At the ML-r2SCAN level, Co/Ge site exchange in CaCoGe3 [#107] (charge: 0) shows an energy required to interchange two atoms on nearby lattice sites of 1.37 eV.
According to ML-r2SCAN, Co and Si on each other's sites in CoSi2 [Fm-3m] (charge: 0) has an energy required to interchange two atoms on nearby lattice sites of 2.57 eV.